Machine-learning estimates, not calculations

{"formula": "aluminum nitride AlN", "case": "interstitial phosphorus diffusion, 3+ charge state", "xc": "surrogate r2SCAN meta-GGA", "migration barrier [eV]": 1.79}